| formula | symmetry | case | theory | result |
|---|---|---|---|---|
| Sc₁₂Al₂Ge₆Sb₂Au | I4/mmm | - | ML-r²SCAN | solar-weighted absorptance of an optically thick sample 48.3 % |
| SnNb₄C₃ | P6₃/mmc | - | ML-r²SCAN | real permittivity ε′ at 633 nm 0.7 |
| ZnNaISb | P4/nmm | - | ML-GGA-PBEsol | Young's modulus of elasticity 23.1 GPa |
| La2Zn3Al2 | P-4m2 | - | ML-r²SCAN | real permittivity ε′ at 633 nm -3.1 |
| V₂ZnO₆ | Ccce | - | ML-r2SCAN+rVV10 | predicted minimum direct band gap 2.55 eV |
| AgScO2 | R-3m | - | ML-r²SCAN | IR intensity of the most intense mode 2307 km/mol |
| In₄Ag₂Sc | P4/mmm | - | ML-r²SCAN | absorptive part of the interband relative permittivity at 0.5 eV 41.1 |
| Zn₂CuZr | Cmmm | - | ML-r²SCAN | absorption cross section per unit volume of a small sphere in water from 700 to 1350 nm 5.51 μm²/μm³ |
| KZn(HSeO3)2Br | P2/c | at 300 K | ML-r²SCAN | percent of lattice heat conduction due to interband phonon tunneling 28.5 |
| WNiHf | Imma | - | ML-r²SCAN | average sound speed v_avg 2.77 km s⁻¹ |
| Sr4InSn | P-3m1 | - | ML-r²SCAN | VLT (10 nm film) 39.5 % |
| Bi₃Ba₄ | I-43d | - | ML-r2SCAN+rVV10 | absorption cross section per unit volume of a small sphere in water from 700 to 1350 nm 5.36 μm²/μm³ |
| AsO₂ | Pna2₁ | - | ML-r²SCAN | polaron-renormalized hole effective mass 7.2 mₑ |
| CaSr₃H₄Br₄ | P4mm | - | ML-r2SCAN+rVV10 | n-type DOS effective mass 0.75 mₑ |
| La3Y2AlCuRh | R-3m | - | ML-r²SCAN | S-wave velocity V_S 1.88 km s⁻¹ |
| niobium(111) with an aluminum(111) overlayer | - | - | ML-r2SCAN+rVV10 | shortest film–substrate distance 2.65 Å |
| K₂Se₃ | Cmc2₁ | - | ML-r2SCAN+rVV10 | mean vibrational frequency 115 1/cm |
| ZnIr₄B₃ | Pmmm | - | ML-r²SCAN | absorptive part of the interband relative permittivity at 2 eV 12.0 |
| MgNiCu2P2 | I212121 | - | ML-r2SCAN+rVV10 | Young's modulus of elasticity 121 GPa |
| C₅H₁₀F₂O₂ | Cc | - | ML-r2SCAN with spin–orbit coupling | conduction band spin-splitting energy 0.0 meV |
| GdTeF | P4/nmm | - | ML-HSE | predicted energy gap including spin-orbit interaction 1.05 eV |
| GaMo4 | R-3m | - | ML-r²SCAN | elastic tensor component C12 169 GPa |
| Sn₂ZnPtY | P4/nmm | - | ML-r²SCAN | absorption cross section per unit volume of a small sphere in water from 700 to 1350 nm 5.38 μm²/μm³ |
| CuPtYCa | Amm2 | - | ML-r²SCAN | energy of the lowest plasmon mode 11.0 eV |
| Rb2CeSe3 | Pbcn | - | ML-r2SCAN with spin–orbit coupling | VB spin-splitting coefficient α 0.0000 eV Å |
| AgSbAsO₆ | C2/c | - | ML-r²SCAN | cohesive energy per atom 3.93 eV/atom |
| ThPdNi2B | P4/mmm | - | ML-r²SCAN | absorptive part of the interband relative permittivity at 0.5 eV 49 |
| Co₂SmSi₃ | C2/m | - | ML-r²SCAN | reflectance at 450 nm 44.3 % |
| WV₇ | R-3m | - | ML-r²SCAN | absorptive part of the interband relative permittivity at 1.25 eV 21.6 |
| Co₅Mg₃Ta₁₄As₂O₄₈ | P2 | - | ML-r2SCAN+U | maximum on-site magnetic moment 2.50 μB |
| Sr5Pb2S2O5 | P3 | - | ML-r2SCAN+rVV10 and r2SCAN | polaron-renormalized hole effective mass 6.1 mₑ |
| Zn₉Th₂Y | R-3m | - | ML-r²SCAN | absorptive part of the interband relative permittivity at 0.5 eV 99 |